crystal & space group & theory & estimated bandgap energy [eV] \\
\hline
Cu$_{2}$CoBr$_{4}$ & I-42m & ML-r²SCAN+U+rVV10 & 1.64 \\
Cu$_{13}$V$_{5}$ & C2/m & ML-r2SCAN & 0.00 \\
TaWMoRe & F-43m & ML-r2SCAN & 0.00 \\
LaMnOTe$_{2}$ & C2/m & ML-r2SCAN & 0.00 \\